Sr₂IrRhPb₂ in P4/mmm / ML-r²SCAN / heat of formation -0.40 eV atom⁻¹